Predictions of a model fitted to DFT for possibly hypothetical materials

(001) Ti₆Ga₃Cu₄P₅ surface (P2/m, no. 10); ML-r²SCAN+rVV10; surface energy: 1.34 J/m²
(101̄1) ScMoSi surface (P6̄2m, no. 189); ML-r2SCAN; surface energy: 2.03 J/m²
(116) Si₃Al₂ surface (I4/mmm, no. 139); ML-r2SCAN; surface energy: 0.83 J/m²
(001) Sc₂Hf₂ZrSi₃ surface (Cmcm, no. 63); ML-r2SCAN; surface energy: 1.73 J/m²
(310) Sm₂BeGa₂O₇ surface (P4̄2₁m, no. 113); ML-r2SCAN; surface energy: 1.34 J/m²
(101̄) In₃AsSe₃ surface (Cm, no. 8); ML-r²SCAN+rVV10; surface energy: 0.55 J/m²
(101̄1) N₃Mo₃F₃ surface (R3̄, no. 148); ML-r²SCAN+rVV10; surface energy: 1.14 J/m²
Zr6SnSb (Amm2), (001) surface; ML-RPBE; surface energy: 1.27 J/m²
(213) Ga₂Co₂Ni₃Ir surface (I4̄m2, no. 119); ML-r2SCAN; surface energy: 2.04 J/m²
(110) PdSn₄ surface (P4/nbm, no. 125); ML-r2SCAN; surface energy: 0.49 J/m²
(102) Al₅N₄ surface (I4̄, no. 82); ML-r2SCAN; surface energy: 1.62 J/m²
VBN2 (P63mc), (10-10) surface; ML-r2SCAN; surface energy: 1.78 J/m²